* rhombohedral Ti3Nb2B6 (titanium niobium boride) (space group #160): ML-r2SCAN maximum plasma energy ħω_p 3.95 eV